Approximate values: calculated results with some random noise added.

Next is a defect pair of Be incorporated on the Si sublattice and the F interstitial in 4H-SiC (remark: the host may rearrange around Be_Si–F_i(+1); Be_Si–F_i can rearrange into a lower defect), where approximate DFT-HSE06 puts the binding energy Eb (Fermi energy at the valence band edge, energy released on pairing) at about 2.8 eV.
The approximate DFT-HSE06 data give the binding energy Eb (Cl(Te)^{-1} + P(Te)^{-1} ⇌ (Cl(Te)–P(Te))^{-2}, energy released on pairing) for a defect pair of Cl incorporated on the Te sublattice and P incorporated on the Te sublattice in zinc-blende ZnTe (remark: the host may rearrange around Cl_Te–P_Te(-2); the host may rearrange around Cl_Te(-1)) as -0.42 eV.
We report the approximate DFT-HSE06 binding energy Eb (Fermi energy at the conduction band edge, energy released on pairing) for a defect pair of Cl incorporated on the O sublattice and a missing O atom in m-ZrO2 as 0.33 eV.
The value we adopt for the approximate DFT-HSE06 binding energy Eb (F(O)^{+1} + O(i)^{0} ⇌ (F(O)–O(i))^{+1}, energy released on pairing) of a defect pair of F incorporated on the O sublattice and an O interstitial in α-Al2O3 (R-3c) (remark: the host may rearrange around F_O–O_i(+1)) is about 0.3 eV.
Approximate DFT-HSE06 binding energy Eb (Fermi energy at mid-gap, energy released on pairing) for a defect pair of the H interstitial and the H interstitial in zircon-type HfSiO4: -0.05 eV.
With exchange and correlation described by approximate DFT-HSE06, the binding energy Eb (Al(Ge)^{-1} + H(i)^{+1} ⇌ (Al(Ge)–H(i))^{0}, energy released on pairing) for a defect pair of Al incorporated on the Ge sublattice and the H interstitial in argutite (GeO2) is about 0.51 eV.
For a defect pair of N incorporated on the O sublattice and N incorporated on the O sublattice in alpha-quartz GeO2, approximate DFT-r2SCAN gives the binding energy Eb (N(O)^{0} + N(O)^{0} ⇌ (N(O)–N(O))^{0}, energy released on pairing) as 0.96 eV.
The approximate DFT-HSE06 number for the binding energy Eb (Fermi energy at the conduction band edge, energy released on pairing) of a defect pair of Sc incorporated on the Si sublattice and the O interstitial in 4H-SiC (P6_3mc) is 0.14 eV.
With approximate DFT-HSE06, the binding energy Eb (Fermi energy at the conduction band edge, energy released on pairing) for the S–vacancy pair in diamond cubic Si (remark: the host may rearrange around v_Si(-2)) is 2.5 eV.
Evaluating the binding energy Eb (Fermi energy at mid-gap, energy released on pairing) for a defect pair of O on the N site and a missing Si atom in sinoite (Si2N2O) (remark: O_N–v_Si can rearrange into a lower defect; the host may rearrange around v_Si(-2); v_Si can rearrange into a lower defect) with approximate DFT-HSE06 gives 4.12 eV.
Method: approximate DFT-HSE06; property: binding energy Eb (Al(Ge)^{-1} + F(O)^{+1} ⇌ (Al(Ge)–F(O))^{0}, energy released on pairing); structure: a defect pair of Al incorporated on the Ge sublattice and F incorporated on the O sublattice in rutile GeO2 (P4_2/mnm); value: 0.74 eV.
This section concerns Mg on Ga's site next to Mn on Ga's site in wurtzite GaN (P63mc), whose binding energy Eb (Fermi energy at the valence band edge, energy released on pairing) in approximate DFT-HSE06 is about 1.59 eV.
